- Ni4 O7 Si1 in P63, #173: ML-r2SCAN+U ΔEf -1.5 eV atom⁻¹
- silver bismuth sulphide (AgBiS2) in C2/c, #15: ML-r²SCAN hole eff. mass 0.7 mₑ